Machine-learning estimates for real and hypothetical materials (not simulated directly).

Ni6Sb2B (Fm-3m) by ML-r2SCAN => bulk resistivity × electron mean free path 11.0 ×10⁻¹⁶ Ω m²
Ba6Dy3Ta3TeO21 (P1) by ML-r2SCAN => intensity of the strongest IR band 3094 km/mol
C20H24P2O14Rb2 (P-1), (001) face by ML-r2SCAN+rVV10 => occupied surface-state level above the bulk VBM 0.160 eV
SrLaCu2Si4Ag2 (P-3m1) by ML-r2SCAN => second-order elastic constant C33 142 GPa